Rough figures, taken from calculations and perturbed at random.

Next is N on Si's site next to S on Si's site in diamond cubic Si (Fd-3m), where approximate DFT-HSE06 puts the E_bind for n-type limit, E_F = E_c (positive = bound) at about 2.09 eV.
The migration barrier for 3D diffusion for vacancy-assisted diffusion of substitutional Al on Zn sites in ZnTe (F-43m, zinc-blende, singly negative), according to approximate DFT-HSE06, is about 1.13 eV.
For the CBO (SiO2 relative to PbS) of silica(100) [P4_12_12]/cubic lead sulfide (100), approximate r²SCAN+rVV10 with HSE06 band edges yields 2.7 eV.
In the approximate DFT-HSE06 description of In0.25Ga0.75As on GaAs(001) with H incorporated interstitially at the interface (1.56×10¹⁴ per cm²), the band offset shift (In0.25Ga0.75As − GaAs) is -0.03 eV.
According to approximate DFT-HSE06, the (0/-) charge transition level above the VBM for the (Al_Si + Sn_Si) complex in low quartz (SiO2) equals 1.67 eV.
The approximate DFT-HSE06 value of the (3+/2+) charge transition level below the CBM for the (V_Al + V_O) complex in α-Al2O3 (remark: v_Al–v_O(+3) can rearrange into a lower defect; the host may rearrange around v_Al–v_O(+3); the host may rearrange around v_Al–v_O(+2)) is 7.2 eV.
Entry for the (O_N + O_N) complex in h-BN: approximate DFT-HSE06 E_bind for neutral pair from neutral constituents (positive = bound) = about 2.52 eV.
